Learned estimates of DFT results for known or invented materials:

Cd(0001)/N-terminated TaN(0001) (tungsten carbide structure) stack
functional: ML-r²SCAN+rVV10
remark: this method failed a lab check
ideal work of separation (W_sep): 1.7 J/m^2

In3HgLi in Pm-3m, (100) facet
functional: ML-RPBE
hydrogen adsorption energy calculated with the RPBE functional: 0.4 eV

GaAs/In0.375Ga0.625As0.125P0.875 heterostructure grown on Si0.25Ge0.75(001)
functional: ML-HSE06 + spin-orbit coupling
remark: this method failed a lab check
ΔEc (In0.375Ga0.625As0.125P0.875 relative to GaAs): 0.1 eV

Li3ScAl2C3 in Imm2, Ti on C's site
functional: ML-r²SCAN with HSE06 band edges
remark: further charges may be stable
E(1+/0) - E_VBM: 0.8 eV

CuCaP in P63/mmc, (0001) facet
functional: ML-r²SCAN+rVV10
vacuum work function: 2.0 eV

NiSc6La2Sb3I7 in Amm2
functional: ML-r²SCAN
bulk modulus B0: 23 GPa

FePSe in P21/c, F on Se's site
functional: ML-HSE
remark: further charges may be stable
E(0/1-) - E_VBM: 0.8 eV

Cmcm BaCu4S3(010) on P42/mnm MgF2(100)
functional: ML-r²SCAN+rVV10 with HSE06 band edges
ΔEv (BaCu4S3 relative to MgF2): 7.0 eV

C2/c Lu2SiO5(10-1) on P42/ncm AuI(001), fit 2
functional: ML-r²SCAN+rVV10 with HSE06 band edges
ΔEv (Lu2SiO5 relative to AuI): -2.7 eV

Ni5GeS in P4/mmm
functional: ML-r²SCAN
ρ(300 K): 34 uOhm cm

NiGa3 in Pnma
functional: ML-r²SCAN
average linear thermal expansion coefficient at 300 K: 17 ×10⁻⁶ K⁻¹

ZnRh2SiS6 in Imm2
functional: ML-r²SCAN
electronic contribution to the dielectric constant from r2SCAN: 10

AcOI in P4/nmm
functional: ML-r²SCAN+rVV10
bulk modulus B0: 36 GPa

GaCa3N3 in P63/m
functional: ML-r²SCAN and HSE06
static dielectric constant ε0: 13

potassium metaarsenate (KAsO3) in C2/c, (041) facet, from the bulk band edges
functional: ML-HSE
IP: 8.3 eV

melt-quenched amorphous Se-Ge-Si (25 at.% Ge and 15 at.% Si, balance Se)
functional: ML-r²SCAN+D3
remark: a learned potential made the glass
energy of formation per atom: -0.3 eV/atom

Hg2PtPd in P4/mmm
functional: ML-r²SCAN
ρ(300 K): 6 uOhm cm

β-Al0.75In0.5Ga0.75O3/β-Al1.5In0.5O3 on β-Al1.5In0.25Ga0.25O3(001)
functional: an ML model of a dielectric-dependent hybrid + spin-orbit coupling
remark: this method failed a lab check
ΔEv (β-Al0.75In0.5Ga0.75O3 relative to β-Al1.5In0.5O3): 0.4 eV

film of RuAs2(010) on As2Te3(001)
functional: ML-r²SCAN+rVV10 with HSE06 band edges
ΔEv (RuAs2 relative to As2Te3): -0.6 eV

Si(001) covered by TaB
functional: ML-r²SCAN
γ_int: 2.0 J/m^2

melt-quenched amorphous zinc silicon indium oxide (Si/(Zn+Si+In) = 0.17, In/(Zn+Si+In) = 0.12)
functional: ML-r²SCAN
remark: a learned potential made the glass
low-frequency dielectric constant: 11

YbBa2SbO6 in P21/c
functional: ML-r²SCAN
electron effective mass: 22 m_0

melt-quenched amorphous Se-Si-Sb (20 at.% Si and 14 at.% Sb, balance Se)
functional: ML-r²SCAN+D3
remark: a learned potential made the glass
predicted bandgap without tail states: 1.9 eV

SiGe(110) covered by V2H
functional: ML-r²SCAN with HSE06 band edges
remark: this method failed a lab check
φBn: 0.6 eV